| formula | space group | system | functional | remark | result |
|---|---|---|---|---|---|
| KGeNbO5 | Pnma | (001) surface | ML-RPBE | - | ΔE_ads(OH) at the RPBE level 2.0 eV |
| CoNi | Pmma | V(Co) migration, path: the easiest | ML-r2SCAN on a learned potential's paths | - | activation energy for migration 1.2 eV |
| melt-quenched amorphous Ga56Si44 (at.%) | - | - | ML-r2SCAN+D3 | a learned potential made the glass | formation energy per atom (ΔE_f) -0.5 eV atom⁻¹ |
| YInGa5Co2Au6 | F-43m | - | ML-DFT (r2SCAN) | - | G-modulus 24 GPa |
| In3PS4 | Pnma | - | ML-r2SCAN+rVV10 | - | formation energy -0.5 eV atom⁻¹ |
| amorphous Te83Zn17 oxide | - | - | ML-r2SCAN+rVV10 | a learned potential made the glass | tensile modulus 46 GPa |
| Sr6MgAl4Zn3O16 | Pc | (10-1) surface plane | an ML model of the study of adsorption in HSE06 (starting from r2SCAN's structures) | - | DFT-HSE06 adsorption energy of atomic hydrogen 0.1 eV |
| Ta4GeZn2 | I4/mmm | (107) surface plane | ML-DFT (r2SCAN) | - | work function Φ 4.3 eV |
| melt-quenched amorphous Ga9Ge33Te25S33 (at.%) | - | - | ML-r2SCAN+D3 | a learned potential made the glass | formation energy per atom (ΔE_f) -0.2 eV atom⁻¹ |
| YBiO2Se | P2_1/m | - | ML-DFT (r2SCAN) | - | m_h* 0.8 m₀ |
| BaAuIn | P-62m | (10-10) surface plane | ML-DFT (PBEsol) | - | surface energy 0.7 J/m^2 |
| Sr7Ti2Re2Ru2O23 | P1 | - | ML-DFT (r2SCAN) | - | formation energy -2.6 eV atom⁻¹ |